pyrochlore Sm$_2$Sn$_2$O$_7$, vacancy-mediated oxygen self-diffusion, ion charge: -2, path: the easiest | ML-r²SCAN on a learned potential's paths | diffusion energy barrier: 0.79 eV
amorphous Ta0.7Al0.3O2.2 on Si | ML-r²SCAN with hybrid band edges (remark: a learned potential made the glass; this method failed a lab check) | conduction band offset (Ta$_{0.7}$Al$_{0.3}$O$_{2.2}$ relative to Si): 0.76 eV
Ti$_2$ZnIn$_6$MoO$_{18}$ [P2/c, no. 13] | ML-r2SCAN | hole effective mass m$_p$*: 4.3 mₑ
KLi$_3$Se$_2$ [C2/m, no. 12] | ML-r²SCAN+rVV10 | G-modulus: 17.2 GPa
ZnMgAsF [P4/nmm, no. 129], erbium-for-zinc substitution (Er$_\text{Zn}$) | ML-r²SCAN with HSE06 band edges (remark: further charges may be stable; 4f levels left out) | (0/1−) CTL above the VBM: 1.37 eV
C3H5N5O [P21/c], interstitial O, in the growth that favours it most | ML-r²SCAN+rVV10 with HSE06 band edges (remark: further charges may be stable) | midgap formation energy: 2.02 eV
AgBiCu15Ga8Al7Se32 [P-4] | ML-HSEsol | formation energy from the elements: -0.63 eV per atom
Hf2Si on 3C-SiC(001) | ML-r2SCAN | energy per unit interface area: 2.06 J/m^2
LaSmCl$_2$O$_2$ [R$\bar{3}$m, no. 166] | ML-r2SCAN | G-modulus: 20.0 GPa
MgAl$_2$SiAs$_4$ [I$\bar{4}$, no. 82], temperature: 300 | ML-r²SCAN+rVV10 | κ$_L$ (avg., isotopically pure, 300 K, r2SCAN-BTE): 34 W/(m K)
Ir(001) on YAlO$_3$(100) | ML-r²SCAN+rVV10 with HSE06 band edges | Schottky barrier Φ$_n$: 3.81 eV
AuAl$_2$(111)–ML BiOBr interface | ML-r²SCAN+rVV10 | unrelaxed work of separation W$_{sep}$: 0.33 J/m^2